# ML estimates for possibly hypothetical materials (not simulated directly)

Calculations on KN [#2] with ML-r2SCAN yield an E$_{form}$ of -0.14 eV atom⁻¹.
With ML-r2SCAN, we obtain for Ca$_3$Rh$_3$Zn [#12] an E$_{form}$ of -0.41 eV atom⁻¹.
Calculations on B$_2$CuTi$_2$ [#127] with ML-r2SCAN yield an E$_{form}$ of -0.67 eV atom⁻¹.
With ML-r2SCAN, we obtain for InNb$_3$V$_8$ [#156] an E$_{form}$ of 0.01 eV atom⁻¹.